Rough figures, taken from calculations and perturbed at random

The Al–P complex (AlC–PC) in C in Fd-3m was studied in approximate hybrid DFT (HSE06), where its (0/-2) thermodynamic transition level above the valence band edge equals 5.3 eV. Within approximate hybrid DFT (HSE06), Hf on Al's site next to interstitial N in wurtzite AlN in P63mc is found to have a (+2/+1) thermodynamic transition level above the valence band edge of 0.99 eV.